Estimates, from a fitted model

# ML-estimated static dielectric constant; ML-estimated thermal conductivity κ [W/mK]
F9Ir2Rb = 5.3, 1.5
CuInTe1.9Bi0.1 = 13.3, 2.6
Cd2O15Ta4Zn3 = 19.7, 2.1
Cu0.25Ag0.75I = 6.5, 0.30
CeO4Te = 15.0, 2.6
H2O25Zr12 = 22.2, 3.1
CrGe2HO6 = 7.8, 4.5
Ba2YNb0.5P0.5Ce0.016O6.032 = 24.0, 2.1
EuN4O7 = 6.1, 2.0
Bi3Ca4O10Pr = 23.0, 1.2
K4CeCr4O16 = 7.1, 1.8
SrTi4Zn3O12 = 148, 2.6
Ca3Mg2F10 = 7.7, 5.0
DyHO5W = 14.5, 1.8
Sr0.6Rh1.4C2O6 = 8.0, 2.5
Sb2Mn3PtO8 = 14.8, 3.0
Ca0.7Zn0.3O = 13.6, 4.3
PrS6SmTe = 16.4, 1.3
Cd0.98Zn0.02As2 = 17.1, 2.0
ClH2O6S2TlZn = 8.9, 0.9
LaTaSnO6 (Pnma) = 27.3, 3.7
Lu3O10Sr4Y = 18.0, 1.5
Ba2Mg0.93Zn0.07WO6 = 18.5, 3.7
Ba3Cr5La3O15 = 20.4, 2.9